Machine-learning estimates, not calculations

Within estimated HSE06, F at the O position paired with Te at the O position (F_O–Te_O) in baddeleyite-type HfO2 (remark: shallow levels aren't counted) is found to have a transition level above valence band (+3/+1) of 1.79 eV.